{"compound": "amorphous Hf75Al21Sr4 oxide", "method": "ML-r2SCAN+rVV10", "remark": "a learned potential made the glass", "Young's modulus [GPa]": 147}
{"compound": "a-Ti0.68Ge0.2Al0.12", "method": "ML-DFT-r2SCAN", "remark": "a learned potential made the glass; the modulus is about 15% above a fully relaxed glass's", "Young's modulus [GPa]": 126}
{"compound": "a-Ni0.66Ti0.26Zr0.08", "method": "ML-DFT-r2SCAN", "remark": "a learned potential made the glass; the modulus is about 15% above a fully relaxed glass's", "Young's modulus [GPa]": 118}
{"compound": "non-crystalline N-Si (47 at.% Si, balance N, density 2.818 g/cm³)", "method": "ML-r2SCAN+rVV10", "remark": "a learned potential made the glass", "Young's modulus [GPa]": 241}
{"compound": "non-crystalline Zr0.58Te0.26Ge0.16Ox", "method": "ML-r2SCAN+rVV10", "remark": "a learned potential made the glass", "Young's modulus [GPa]": 87}
{"compound": "amorphous Ga51Ge20Se29", "method": "ML-r2SCAN+rVV10", "remark": "a learned potential made the glass", "Young's modulus [GPa]": 68}
{"compound": "non-crystalline Zr0.53Mg0.25Ba0.22O1.53", "method": "ML-r2SCAN+rVV10", "remark": "a learned potential made the glass", "Young's modulus [GPa]": 96}
{"compound": "amorphous Hf44Zr29Si27 oxide", "method": "ML-r2SCAN+rVV10", "remark": "a learned potential made the glass", "Young's modulus [GPa]": 117}